Learned estimates of DFT results for real and hypothetical materials (not first-principles results).

[ML-r²SCAN+U] MgMnSnF6(10-12) surface in P-31c, from the bulk band edges: ionization energy = 6.25 eV
[ML-DFT (r2SCAN)] Ac2WO2(102) surface in I4/mmm: E_surf = 0.87 J/m^2
[ML-r²SCAN with HSE06 band edges] YNi/O-terminated diamond(111) stack (remark: this method failed a lab check): electron Schottky barrier = 4.22 eV
[ML-r²SCAN+rVV10] ZnO(11-20)/SrBi2Ta2O9(100) interface (remark: this method failed a lab check): ideal work of separation = 1.88 J/m^2
[ML-HSE06 with spin–orbit coupling] Mg0.625Hg0.375Te/Cd0.3125Mg0.6875S0.1875Te0.8125 interface, strained to Hg0.3125Mg0.6875Te (001) (remark: this method failed a lab check): CBO (second layer − the first layer) = 0.42 eV
[ML-r²SCAN+rVV10] Li2C2N8·2H2O in P-1: m_h* = 8.2 m_e
[ML-DFT (r2SCAN)] Y2HfSnW2O12(021) surface in P2, from the bulk band edges: ionization energy = 5.83 eV
[ML-DFT (r2SCAN)] Be5Mg12(101) surface in I4mm: E_surf = 0.87 J/m^2
[ML-DFT (r2SCAN)] amorphous Si56Y29La15 oxide (remark: a learned potential made the glass): ΔE_form = -3.32 eV atom⁻¹
[ML-DFT (r2SCAN)] HfB2 on Ge(110): interface energy per unit area = 1.88 J/m^2
[ML-r²SCAN+rVV10] TlBO2 in Pnma: m_h* = 1.84 m_e
[ML-DFT (r2SCAN)] Ni4Ag3Ga2 in C2/m: formation energy = -0.06 eV atom⁻¹
[ML-r²SCAN+rVV10] K2GeSe2S in C2/m: electron effective mass = 0.89 m_e
[ML-DFT (r2SCAN)] BeGeAsP in Cc: direction-averaged coefficient of linear thermal expansion (CLTE) at 300 K = 5.7 10⁻⁶/K
[ML-r²SCAN+rVV10] melt-quenched amorphous Sn9Bi6Se63Cl22 (remark: a learned potential made the glass): per-atom formation energy = -0.19 eV atom⁻¹
[ML-r²SCAN, quasi-harmonic to first order] Na5Ca6Y7 in P-3m1: average linear CTE at 300 K (r2SCAN) = 21.2 10⁻⁶/K
[ML-r²SCAN+rVV10 with HSE06 band edges] graphite/TiS3 monolayer junction (remark: this method failed a lab check): electron Schottky barrier = 0.30 eV
[ML-r²SCAN+rVV10 with HSE06 band edges] Ni(111) coating on Li2CO3(001): electron Schottky barrier = 4.10 eV
[an ML model of the study of adsorption in HSE06 (starting from r²SCAN+rVV10's structures)] ordered Ge0.5Si0.5S2(001) surface in I-4: E_ads(O) from HSE06 = 1.48 eV
[ML-r²SCAN+rVV10] melt-quenched amorphous Si0.64Sr0.36O0.149N0.994 (remark: a learned potential made the glass): E = 123 GPa
[ML-r²SCAN+rVV10] Y6RuTe5 in C2/m: formation energy = -1.40 eV atom⁻¹
[ML-r²SCAN+rVV10] AuAlSeS in R3m: low-frequency dielectric constant = 8.8
[ML-r²SCAN+rVV10 with HSE06 band edges] C2/c SrGeO3(11-1) on I-42d CuInS2(110): VBO (film − the substrate) = -3.09 eV
[ML-DFT (r2SCAN)] melt-quenched amorphous (SnO2)0.429(GeO2)0.408(MgO)0.143(Ga2O3)0.02 (remark: a learned potential made the glass): static relative permittivity = 11.4